Surrogate-model predictions

TiN (100)/NiSb<sub>2</sub> (101) by surrogate r2SCAN+rVV10 → work per unit area to separate the interface into two free surfaces 0.9 J/m²
Sb<sub>2</sub>TeSe<sub>2</sub> (0001)/cubic HfO<sub>2</sub> (111) by surrogate r2SCAN+rVV10 → work per unit area to separate the interface into two free surfaces 0.3 J/m²
P-3m1 PtTe2(0001) on Im-3m Nb(110) by surrogate r2SCAN+rVV10 → work per unit area to separate the interface into two free surfaces 2.1 J/m²
Fe<sub>4</sub>N (100)/LuMg (110) by surrogate r2SCAN+rVV10 → work per unit area to separate the interface into two free surfaces 2.8 J/m²
R-3m Bi(0001) on Pm-3m KMgH3(110) by surrogate r2SCAN+rVV10 (remark: this method failed a lab check: work of separation) → work per unit area to separate the interface into two free surfaces 0.3 J/m²
CuAu (001)/Fe<sub>2</sub>B (101) by surrogate r2SCAN+rVV10 → work per unit area to separate the interface into two free surfaces 3.6 J/m²
cubic TaN (100)/Ti<sub>9</sub>Se<sub>2</sub> (100) by surrogate r2SCAN+rVV10 → work per unit area to separate the interface into two free surfaces 3.8 J/m²
Rb<sub>2</sub>S<sub>3</sub> (010)/WO<sub>3</sub> (001) by surrogate r2SCAN+rVV10 → work per unit area to separate the interface into two free surfaces 0.6 J/m²
Na<sub>2</sub>PtO<sub>2</sub> (011)/AlGaN<sub>2</sub> (100) [wurtzite (11-20)] by surrogate r2SCAN+rVV10 → work per unit area to separate the interface into two free surfaces 0.7 J/m²
Ti<sub>6</sub>Ge<sub>5</sub> (011)/NbP (101) by surrogate r2SCAN+rVV10 → work per unit area to separate the interface into two free surfaces 3.5 J/m²
P63/mmc TaS2(0001) on I4mm Pb2ZrTiO6(100) [perovskite (110)] by surrogate r2SCAN+rVV10 (remark: this method failed a lab check: work of separation) → work per unit area to separate the interface into two free surfaces 0.6 J/m²
TiRu (110)/Cu<sub>2</sub>GeTe<sub>3</sub> (121) by surrogate r2SCAN+rVV10 → work per unit area to separate the interface into two free surfaces 2.5 J/m²